Estimates, from a fitted model

Columns: ML-estimated lattice constant [Å]; ML-estimated enthalpy of formation from the elements [eV atom⁻¹]; ML-estimated modulus of rigidity [GPa]; ML-estimated volume per atom [Å³]; ML-estimated bulk modulus K [GPa]
BaLa2CdO5 (I4/mcm, No. 140): 7.22, -3.03, 49, 16.56, 102
Co3Au (Pm-3n, No. 223): 3.642, 0.07, 63, 12.68, 177
Mn0.062Sn0.593Ge0.345Te0.9S0.1 (Fm-3m, No. 225): 7.81, -0.27, 17, 29.2, 35.6
ScCu3Te4 (P-43m, No. 215): 5.514, -0.49, 15, 25.2, 43.4
Hf0.57Zr0.43 (P63/mmc): 3.347, -0.07, 45, 22.7, 102
CaTmO3 (R-3c, No. 167): 5.984, -3.47, 64, 13.76, 125
YIrSi3 (I4mm, No. 107): 4.131, -0.81, 63, 16.90, 139
Na7VN4 (P-43n, No. 218): 7.64, -0.47, 29, 14.57, 55